| formula | symmetry | system | theory | surface energy [J/m2] |
|---|---|---|---|---|
| orthorhombic Mo13Rh3 | Amm2 | (001) facet | ML-DFT-r2SCAN | 2.75 |
| monoclinic ZnGeAsSe | Cc | (010) facet | ML-DFT-r2SCAN | 0.50 |